A fitted model's guesses for materials that may not exist (not first-principles results):

[ML-r²SCAN] La2 Pd2 Rh1 in P4/mbm, tetragonal: localised surface plasmon Q factor (−ε1/ε2) for 633 nm light = 0.02
[ML-r2SCAN+rVV10] Co3 Ga4 Li1 in Im-3m, cubic: localised surface plasmon Q factor (−ε1/ε2) for 633 nm light = 0.14
[ML-r²SCAN] Mn1 Pt1 Ta6 in I4/mmm, tetragonal: localised surface plasmon Q factor (−ε1/ε2) for 633 nm light = 0.20
[ML-r²SCAN] Ir1 Pt1 Ti2 in P4/mmm, tetragonal: localised surface plasmon Q factor (−ε1/ε2) for 633 nm light = 0.01
[ML-r²SCAN] Ca8 Pd3 Pt2 in Cmmm, orthorhombic: localised surface plasmon Q factor (−ε1/ε2) for 633 nm light = 0.80
[ML-r²SCAN] Be1 Ge4 Pt3 in P4/mmm, tetragonal: localised surface plasmon Q factor (−ε1/ε2) for 633 nm light = 0.21
[ML-r²SCAN] NbMnIr2 in P4/mmm: localised surface plasmon Q factor (−ε1/ε2) for 633 nm light = 0.00
[ML-r²SCAN] Mn2 N3 Pu1 in I41/amd, tetragonal: localised surface plasmon Q factor (−ε1/ε2) for 633 nm light = 0.02
[ML-r²SCAN] Ba2SrInPd20 in P4/mmm: localised surface plasmon Q factor (−ε1/ε2) for 633 nm light = 0.25
[ML-r²SCAN] Ge1 La2 Se3 Zn4 in P-4m2, tetragonal: localised surface plasmon Q factor (−ε1/ε2) for 633 nm light = 0.02
[ML-r²SCAN] Al9 In6 La12 Sc8 in I4/mmm, tetragonal: localised surface plasmon Q factor (−ε1/ε2) for 633 nm light = 0.15
[ML-r²SCAN] Li5Pd2As in P4/mmm: localised surface plasmon Q factor (−ε1/ε2) for 633 nm light = 0.34
[ML-r2SCAN+rVV10] Cu3In2Se2 in C2/m: localised surface plasmon Q factor (−ε1/ε2) for 633 nm light = 0.03
[ML-r²SCAN] Au3 Ga3 Y1 in P21/m, monoclinic: localised surface plasmon Q factor (−ε1/ε2) for 633 nm light = 0.25
[ML-r²SCAN] Zr2PdGa8 in Cmcm: localised surface plasmon Q factor (−ε1/ε2) for 633 nm light = 0.08
[ML-r²SCAN] HfNi12Ga3 in P4/mmm: localised surface plasmon Q factor (−ε1/ε2) for 633 nm light = 0.40
[ML-r²SCAN] Ni3 Pt9 Zn2 in Immm, orthorhombic: localised surface plasmon Q factor (−ε1/ε2) for 633 nm light = 0.56
[ML-r²SCAN] Rh5In6 in Immm: localised surface plasmon Q factor (−ε1/ε2) for 633 nm light = 0.20
[ML-r²SCAN] As2 Ca1 Ge1 Mg5 Pd8 in R-3m, rhombohedral: localised surface plasmon Q factor (−ε1/ε2) for 633 nm light = 0.24
[ML-r²SCAN] Mg3 Pd1 in P63/mmc, hexagonal: localised surface plasmon Q factor (−ε1/ε2) for 633 nm light = 1.84
[ML-r²SCAN] Ba1 Ga1 Ir2 in Ima2, orthorhombic: localised surface plasmon Q factor (−ε1/ε2) for 633 nm light = 0.05
[ML-r2SCAN+rVV10] Ba2NiRhAg4 in Amm2: localised surface plasmon Q factor (−ε1/ε2) for 633 nm light = 0.15
[ML-r²SCAN] La1 Ni1 Pt1 Zn1 in R3m, rhombohedral: localised surface plasmon Q factor (−ε1/ε2) for 633 nm light = 0.24
[ML-r²SCAN] CaCo4Cu in F-43m: localised surface plasmon Q factor (−ε1/ε2) for 633 nm light = 0.55